| Crystal | Symmetry | System | Theory | Remark | Result |
|---|---|---|---|---|---|
| BiRh2Se2 | P2_1/m, no. 11 | - | ML-hybrid DFT (HSE06) | - | estimated electronic band gap 0.00 eV |
| Mg5As2O2 | Ima2, no. 46 | - | ML-r2SCAN+rVV10 | - | CBM effective mass 0.249 mₑ |
| RuCo2Pd | R-3m, no. 166 | - | ML-r2SCAN, quasi-harmonic to first order | - | r²SCAN orientation-averaged coefficient of linear thermal expansion at 300 K 11.3 ×10⁻⁶ K⁻¹ |
| P-6m2 WC(10-11) on P6/mmm LaZn5(10-10) | - | - | ML-r2SCAN+rVV10 | this method failed a lab check | work of separation per unit area 3.33 J/m2 |
| Zn2In6Cu4Au19 | I-4m2, no. 119 | - | ML-DFT (r2SCAN) | - | shear modulus 22.1 GPa |
| Fr2CsK3Li3I9 | P-1, no. 2 | - | ML-r2SCAN+rVV10 | - | shear modulus 5.0 GPa |
| Ti8Hf4O3 | R-3m, no. 166 | (01-12) surface plane | ML-BEEF-vdW, on RPBE's structures | - | H adsorption energy (BEEF-vdW) -1.07 eV |
| CaNi6Si4 | P-6m2, no. 187 | - | ML-DFT (r2SCAN) | - | E_form -0.60 eV per atom |